Machine-learning estimates for possibly hypothetical materials (not simulated directly):

When the PbCl2(100)/Ag2SeO4(011) heterojunction is calculated with ML-r²SCAN+rVV10 with HSE06 band edges, the valence-band offset (film minus the substrate) is -0.8 eV. When the PbSe(100)/Bi2Se3(0001) heterojunction is calculated with ML-r²SCAN+rVV10 with HSE06 band edges, the valence-band offset (film minus the substrate) is 1.2 eV. We ran ML-r²SCAN+rVV10 with HSE06 band edges on the MgAl2O4(110)/Sb2Te2Se(0001) heterojunction and found that its valence-band offset (film minus the substrate) is -3.0 eV. We ran ML-r²SCAN+rVV10 with HSE06 band edges on the K2SiF6(111)/V2O5(001) heterojunction and found that its valence-band offset (film minus the substrate) is 0.1 eV. We ran ML-r²SCAN+rVV10 with HSE06 band edges on Fm-3m LiBr(100) on C2/m In2Ge2O7(010), fit 2 and found that its valence-band offset (film minus the substrate) is 1.4 eV. We ran ML-r²SCAN+rVV10 with HSE06 band edges on R-3m BaSiF6(11-20) on P63/mmc AgCoO2(0001) and found that its valence-band offset (film minus the substrate) is -5.5 eV. When Pnma SrCO3(101) on Pm-3m SrTiO3(110) is calculated with ML-r²SCAN+rVV10 with HSE06 band edges, the valence-band offset (film minus the substrate) is -0.7 eV. When P-3m1 MgAl2C2(0001) on R-3m B6P(0001), fit 2 is calculated with ML-r²SCAN+rVV10 with HSE06 band edges, the valence-band offset (film minus the substrate) is 0.7 eV. We ran ML-r²SCAN+rVV10 with HSE06 band edges on the LaCuO2(11-20)/Cu2O(110) heterojunction and found that its valence-band offset (film minus the substrate) is -0.9 eV. When the BeS(110)/Cu2CdSnTe4(101) heterojunction is calculated with ML-r²SCAN+rVV10 with HSE06 band edges, the valence-band offset (film minus the substrate) is -2.0 eV. When Pca21 Bi2MoO6(100) on I-4 ZnGa2Te4(001), fit 3 is calculated with ML-r²SCAN+rVV10 with HSE06 band edges, the valence-band offset (film minus the substrate) is -2.6 eV. When the TiO2(101) [I41/amd]/GaSb(110) heterojunction is calculated with ML-r²SCAN+rVV10 with HSE06 band edges, the valence-band offset (film minus the substrate) is -3.4 eV. We ran ML-r²SCAN+rVV10 with HSE06 band edges on the rhombohedral MoS2(0001)/CdO(100) heterojunction and found that its valence-band offset (film minus the substrate) is 0.0 eV. When the CdSnAs2(110)/ScNiSb(100) heterojunction is calculated with ML-r²SCAN+rVV10 with HSE06 band edges, the valence-band offset (film minus the substrate) is -0.5 eV. We ran ML-r²SCAN+rVV10 with HSE06 band edges on the hexagonal CdSe(10-10)/GaAs(111)B heterojunction, fit 2 and found that its valence-band offset (film minus the substrate) is -0.9 eV. We ran ML-r²SCAN+rVV10 with HSE06 band edges on the InGaAs2(100) [zincblende (110)]/SnO2(101) heterojunction and found that its valence-band offset (film minus the substrate) is 2.7 eV. When the InGaP2(001) [zincblende (100)]/Ba2BiSbO6(01-12) heterojunction is calculated with ML-r²SCAN+rVV10 with HSE06 band edges, the valence-band offset (film minus the substrate) is 0.9 eV. We ran ML-r²SCAN+rVV10 with HSE06 band edges on the Ba3GeO(010)/WSe2(0001) heterojunction and found that its valence-band offset (film minus the substrate) is 1.1 eV. We ran ML-r²SCAN+rVV10 with HSE06 band edges on Fm-3m CaF2(110) on Cmcm Ta3N5(110) and found that its valence-band offset (film minus the substrate) is -4.6 eV. When P-31m BaSb2O6(10-11) on P-3m1 SnS2(0001) is calculated with ML-r²SCAN+rVV10 with HSE06 band edges, the valence-band offset (film minus the substrate) is -1.1 eV. We ran ML-r²SCAN+rVV10 with HSE06 band edges on the KZnF3(110)/ZnO(11-20) heterojunction and found that its valence-band offset (film minus the substrate) is -1.6 eV. When F-43m BeSe(110) on Fm-3m Cs2SnCl6(110), fit 2 is calculated with ML-r²SCAN+rVV10 with HSE06 band edges, the valence-band offset (film minus the substrate) is 2.6 eV. We ran ML-r²SCAN+rVV10 with HSE06 band edges on the trigonal Si3N4(10-10)/cubic CdS(100) heterojunction and found that its valence-band offset (film minus the substrate) is -0.4 eV. We ran ML-r²SCAN+rVV10 with HSE06 band edges on the AlGaAs2(100) [zincblende (110)]/Y2O2S(103) [I4/mmm] heterojunction and found that its valence-band offset (film minus the substrate) is 1.7 eV. We ran ML-r²SCAN+rVV10 with HSE06 band edges on the PbF2(111)/GdVO4(100) heterojunction (remark: 4f levels left out) and found that its valence-band offset (film minus the substrate) is 0.4 eV. We ran ML-r²SCAN+rVV10 with HSE06 band edges on the WO3(001)/SnO2(110) heterojunction and found that its valence-band offset (film minus the substrate) is 0.0 eV. We ran ML-r²SCAN+rVV10 with HSE06 band edges on the CsBr(110)/tetragonal BaTiO3(100) heterojunction and found that its valence-band offset (film minus the substrate) is 0.4 eV. We ran ML-r²SCAN+rVV10 with HSE06 band edges on the AgBr(100)/RbLuS2(0001) heterojunction and found that its valence-band offset (film minus the substrate) is -1.8 eV. When the LiH(100)/trigonal SiO2(01-11) heterojunction is calculated with ML-r²SCAN+rVV10 with HSE06 band edges, the valence-band offset (film minus the substrate) is 3.3 eV. When the Mg2NF(101)/CuGaS2(110) heterojunction is calculated with ML-r²SCAN+rVV10 with HSE06 band edges, the valence-band offset (film minus the substrate) is -0.6 eV. When the YN(100)/HfS3(001) heterojunction, fit 2 is calculated with ML-r²SCAN+rVV10 with HSE06 band edges, the valence-band offset (film minus the substrate) is 1.3 eV. We ran ML-r²SCAN+rVV10 with HSE06 band edges on the B(10-11)/Ba3MgNb2O9(11-20) heterojunction and found that its valence-band offset (film minus the substrate) is 3.6 eV.